Machine-learning estimates, not calculations

Formula  System  Theory  Pair binding energy (EF at midgap, energy released on pairing) [eV]
m-hafnium(IV) oxide  boron–vacancy complex (B(Hf)–V(O))  ML-DFT-HSE06  1.83